Estimates for ideal, clean interfaces

According to estimated r²SCAN+rVV10, tetragonal Hf2Si(001)/monoclinic Al2O3(100) (remark: this method failed a lab check: work of separation) has an ideal work of separation of 1.6 J/m².